# A fitted model's guesses for real and hypothetical materials (not first-principles results)

ZnGa₂Al₂ (C2/m) by ML-r2SCAN → interband ε2 (0.5 eV) 162
HfSc₂Al₁₂ (I4/m) by ML-r2SCAN → interband ε2 (0.5 eV) 94
ZrPt2Al (P4/mmm) by ML-r2SCAN → interband ε2 (0.5 eV) 33
La₂InSnGeRuC₇ (Pmmn) by ML-r2SCAN → interband ε2 (0.5 eV) 23
Pt₉Ag₁₇Sn (R3m) by ML-r2SCAN → interband ε2 (0.5 eV) 102
Dy₇TmInCo₄Ni₂Ge₁₄ (P4/m) by ML-r2SCAN → interband ε2 (0.5 eV) 47
BaSn4PdRh8 (Pmmn) by ML-r2SCAN → interband ε2 (0.5 eV) 64
Er₅P₄S (I4/m) by ML-r2SCAN → interband ε2 (0.5 eV) 2.4
La₃Au₂In₄ (P2₁/m) by ML-r2SCAN → interband ε2 (0.5 eV) 52
Fe₄Ni₃Sb₃Pd₂Au₃ (P4/mmm) by ML-r2SCAN → interband ε2 (0.5 eV) 70
Sr₂Au₅In (Cmcm) by ML-r2SCAN → interband ε2 (0.5 eV) 83
MnZnSn (I4₁/amd) by ML-r2SCAN → interband ε2 (0.5 eV) 53
VTaSe₄ (C2/m) by ML-r²SCAN+rVV10 → interband ε2 (0.5 eV) 12
Sc₂HfGe₃ (P4/mmm) by ML-r2SCAN → interband ε2 (0.5 eV) 58
Rh2HfGe5 (I4/mmm) by ML-r2SCAN → interband ε2 (0.5 eV) 64
CsSc₃InAg (Cmmm) by ML-r2SCAN → interband ε2 (0.5 eV) 35
Sr₃TeGe₃ (C2/m) by ML-r2SCAN → interband ε2 (0.5 eV) 15
Mg2ZnGe (P6/mmm) by ML-r2SCAN → interband ε2 (0.5 eV) 10
CoTi₂Ge₆ (P6/mmm) by ML-r2SCAN → interband ε2 (0.5 eV) 54
BaCaNiSi (R3m) by ML-r²SCAN+rVV10 → interband ε2 (0.5 eV) 51
V₅C₂ (P1̄) by ML-r2SCAN → interband ε2 (0.5 eV) 78
Yb₄Ni₆Al₂₃ (C2/m) by ML-r2SCAN → interband ε2 (0.5 eV) 72
MnRhSb (F-43m) by ML-r2SCAN → interband ε2 (0.5 eV) 30
CaPdIr₂ (R3̄m) by ML-r2SCAN → interband ε2 (0.5 eV) 72